Estimated by a model fitted to DFT

| Formula | Method | Work of separation [J/m²] |
|---|---|---|
| rhombohedral Ti8C5(01-15)/fcc Au(111) interface | surrogate r²SCAN+rVV10 | 3.2 |